Properties predicted by machine learning for known or invented materials (not first-principles results).

ML-DFT-r2SCAN gives Al6Cu3Y2Zn8 (R-3m) a resistivity at 300 K of 16 μΩ cm. ML-DFT-r2SCAN gives CuLiMgSn (F-43m) a resistivity at 300 K of 19 μΩ cm. ML-PBEsol + SOC predicts that Pt2Te3 (R-3m) has a resistivity at 300 K of 23 μΩ cm. ML-DFT-r2SCAN predicts that Tm3Zr7 (Cmmm) has a resistivity at 300 K of 94 μΩ cm. ML-DFT-r2SCAN predicts that Pr3Ta3Co16Ag4Au4 (P3m1) has a resistivity at 300 K of 57 μΩ cm. ML-DFT-PBEsol predicts that C6La (P63/mmc) has a resistivity at 300 K of 14 μΩ cm. ML-DFT-r2SCAN gives Fe2Rh2Al (Imm2) a resistivity at 300 K of 11 μΩ cm. ML-DFT-r2SCAN predicts that P4SY5 (I4/m) has a resistivity at 300 K of 16 μΩ cm. ML-DFT-PBEsol predicts that S4Ti3 (P63/m) has a resistivity at 300 K of 62 μΩ cm. ML-DFT-r2SCAN predicts that IrMnNi4 (Cmmm) has a resistivity at 300 K of 13 μΩ cm. ML-DFT-r2SCAN predicts that AuRh4Ti5 (Pmmm) has a resistivity at 300 K of 39 μΩ cm. ML-DFT-r2SCAN gives InPd2 (Pnma) a resistivity at 300 K of 11 μΩ cm. ML-DFT-r2SCAN predicts that Bi4S2Se (R-3m) has a resistivity at 300 K of 95 μΩ cm. ML-PBEsol + SOC predicts that PtTe4V (C2/m) has a resistivity at 300 K of 87 μΩ cm. ML-DFT-r2SCAN predicts that Np4Ti8V3In9 (P6/mmm) has a resistivity at 300 K of 140 μΩ cm. ML-PBEsol + SOC predicts that HfRhSi (Pnma) has a resistivity at 300 K of 84 μΩ cm. ML-DFT-r2SCAN gives HfNPdTi2 (P-43m) a resistivity at 300 K of 42 μΩ cm. ML-DFT-PBEsol predicts that GeHf3Si (F-43m) has a resistivity at 300 K of 60 μΩ cm. ML-DFT-r2SCAN gives Pd2SnTi2 (P2/m) a resistivity at 300 K of 69 μΩ cm. ML-DFT-r2SCAN gives C3Ca2Ti (P-3m1) a resistivity at 300 K of 39 μΩ cm. ML-DFT-PBEsol gives CoIn3 (P42/mnm) a resistivity at 300 K of 48 μΩ cm. ML-PBEsol + SOC gives Ba3Zn3Al (Cmcm) a resistivity at 300 K of 148 μΩ cm. ML-DFT-r2SCAN predicts that AlAuMg6Ti (P-3m1) has a resistivity at 300 K of 34 μΩ cm. ML-DFT-r2SCAN gives AlC4Mo8 (C2/m) a resistivity at 300 K of 79 μΩ cm. ML-DFT-r2SCAN predicts that AgPdZn5 (Imma) has a resistivity at 300 K of 11 μΩ cm. ML-DFT-r2SCAN gives As2Sc3Se (Immm) a resistivity at 300 K of 17 μΩ cm. ML-DFT-r2SCAN gives EuInLi4 (I4/mmm) a resistivity at 300 K of 34 μΩ cm. ML-DFT-r2SCAN gives AlGe3La2 (Pmm2) a resistivity at 300 K of 46 μΩ cm. ML-DFT-r2SCAN predicts that half-Heusler BiErPt has a resistivity at 300 K of 33 μΩ cm. ML-DFT-r2SCAN predicts that La5AgIn4 (P4/mmm) has a resistivity at 300 K of 75 μΩ cm. ML-DFT-r2SCAN gives CrRu2Sc3 (P4/mmm) a resistivity at 300 K of 21 μΩ cm. ML-DFT-r2SCAN predicts that MgS10Ti5 (P21/c) has a resistivity at 300 K of 132 μΩ cm.